{"formula": "Er₂LuC₂", "sg": "#12", "xc": "ML-DFT-r2SCAN", "compression modulus [GPa]": 89}
{"formula": "CaSc₂O₄(001) on TbN(100)", "xc": "ML-r2SCAN+rVV10", "remark": "this method failed a lab check", "work of separation (WoS) [J m-2]": 1.17}
{"formula": "CdS₁₋ₓSeₓ (x = 0.3125)/InₓAl₁₋ₓSb (x = 0.125) (substrate: Ge(001))", "xc": "ML-HSE06 + spin-orbit coupling", "remark": "this method failed a lab check", "valence-band edge of CdS₀.₆₈₇₅Se₀.₃₁₂₅ above that of In₀.₁₂₅Al₀.₈₇₅Sb [eV]": -1.85}
{"formula": "Mg₄PNF₂", "sg": "#35", "xc": "ML-DFT-r2SCAN", "CBM effective mass [m_0]": 0.33}